HgCd2Se3 in Cc, No. 9, H_{i} defect, in the growth limit that most favours this defect by ML-r²SCAN+rVV10 with HSE06 band edges (remark: further charges may be stable) => ΔE_f(q = +1) with the Fermi energy at the VBM 0.7 eV
BaSrZn2O2Se2 in P3m1, Pr on Sr's site, in the growth that favours it most by ML-r²SCAN with HSE06 band edges (remark: further charges may be stable) => ΔE_f(q = +1) with the Fermi energy at the VBM -2.0 eV
GeSeS in P21/c, Sb on S's site, in the growth that favours it most by ML-r²SCAN+rVV10 with HSE06 band edges (remark: further charges may be stable) => ΔE_f(q = +1) with the Fermi energy at the VBM 0.4 eV
La10Se19 in P4_2/n, No. 86, Se_{i} defect, in the growth limit that most favours this defect by ML-r²SCAN+rVV10 with HSE06 band edges (remark: further charges may be stable) => ΔE_f(q = +1) with the Fermi energy at the VBM 1.3 eV
ZnGa2SiAs4 in I-42m, No. 121, H_{i} defect, in the growth limit that most favours this defect by ML-r²SCAN with HSE06 band edges (remark: further charges may be stable) => ΔE_f(q = +1) with the Fermi energy at the VBM 1.2 eV
Sc2TaNb2TlO12 in I41/a, interstitial O, in the growth that favours it most by ML-r²SCAN with HSE06 band edges (remark: further charges may be stable) => ΔE_f(q = +1) with the Fermi energy at the VBM 1.5 eV
TlCu2TaSe4 in Ama2, No. 40, W_{Ta} defect, in the growth limit that most favours this defect by ML-r²SCAN+rVV10 with HSE06 band edges (remark: further charges may be stable) => ΔE_f(q = +1) with the Fermi energy at the VBM -0.1 eV
Li4Ca2MgGe2N6 in P-1, No. 2, V_{Ca} defect, in the growth limit that most favours this defect by ML-r²SCAN with HSE06 band edges (remark: further charges may be stable) => ΔE_f(q = +1) with the Fermi energy at the VBM 4.4 eV
Cd2Si2AsP3 in C2, No. 5, Li_{Cd} defect, in the growth limit that most favours this defect by ML-r²SCAN with HSE06 band edges (remark: further charges may be stable) => ΔE_f(q = +1) with the Fermi energy at the VBM 1.6 eV
GeS in P6_3mc, No. 186, S_{i} defect, in the growth limit that most favours this defect by ML-r²SCAN+rVV10 with HSE06 band edges (remark: further charges may be stable) => ΔE_f(q = +1) with the Fermi energy at the VBM 1.7 eV
AgH15C19S2N12 in R-3, No. 148, Ca_{Ag} defect, in the growth limit that most favours this defect by ML-r²SCAN+rVV10 with HSE06 band edges (remark: further charges may be stable) => ΔE_f(q = +1) with the Fermi energy at the VBM -0.3 eV
ordered Mg0.25Cd0.75Te in I-42m, No. 121, In_{Cd} defect, in the growth limit that most favours this defect by ML-r²SCAN+rVV10 with HSE06 band edges (remark: further charges may be stable) => ΔE_f(q = +1) with the Fermi energy at the VBM -0.9 eV
MgTiO3 in R-3, Nb on Ti's site, in the growth that favours it most by ML-r²SCAN with HSE06 band edges (remark: further charges may be stable) => ΔE_f(q = +1) with the Fermi energy at the VBM -3.3 eV
BaY2ZnS5 in I4/mcm, No. 140, Y_{Zn} defect, in the growth limit that most favours this defect by ML-r²SCAN with HSE06 band edges (remark: further charges may be stable) => ΔE_f(q = +1) with the Fermi energy at the VBM 0.4 eV
BaLaAgSe2S in Cmcm, No. 63, V_{Ag} defect, in the growth limit that most favours this defect by ML-r²SCAN+rVV10 with HSE06 band edges (remark: further charges may be stable) => ΔE_f(q = +1) with the Fermi energy at the VBM 1.0 eV